Surrogate-model predictions

Calculations on a C–Ta defect pair (C$_\text{Al}$–Ta$_\text{Al}$) in theta-Al$_2$O$_3$ with estimated HSE06 yield a binding energy (positive if they attract) (between neutral defects) of 2.35 eV.

With ML-predicted HSE06, we obtain for a Br–Lu defect pair (Br$_\text{O}$–Lu$_\text{Si}$) in alpha-quartz O$_2$Si a binding energy (positive if they attract) (Br_O(+1) + Lu_Si(0) → Br_O–Lu_Si(+1)) of 1.57 eV.

Calculations on a F-vacancy complex (F$_\text{C}$–V$_\text{C}$) in C in Fd$\bar{3}$m with estimated HSE06 yield a binding energy (positive if they attract) (Fermi level at mid-gap) of 6 eV.

Calculations on a Fe–O defect pair (Fe$_\text{Si}$–O$_\text{C}$) in zinc-blende CSi with ML-HSE06 yield a binding energy (positive if they attract) (Fe_Si(0) + O_C(+2) → Fe_Si–O_C(+2)) of 0.66 eV.

Calculations on an In–Fe defect pair (In$_\text{Hf}$–Fe$_\text{i}$) in monoclinic HfO$_2$ in P2$_1$/c with estimated HSE06 yield a binding energy (positive if they attract) (between neutral defects) of 3.56 eV.

Calculations on an Y–Fe defect pair (Y$_\text{In}$–Fe$_\text{i}$) in ZB InP with estimated HSE06 yield a binding energy (positive if they attract) (Fermi level at the valence band's top) of 0.18 eV.

With ML-estimated HSE06, we obtain for a Na–Re defect pair (Na$_\text{Zn}$–Re$_\text{Zn}$) in wurtzite OZn in P6$_3$mc a binding energy (positive if they attract) (between neutral defects) of 3.12 eV.

With surrogate HSE06, we obtain for a N–vacancy defect pair (N$_\text{B}$–V$_\text{N}$) in c-BN a binding energy (positive if they attract) (between neutral defects) of 3.6 eV.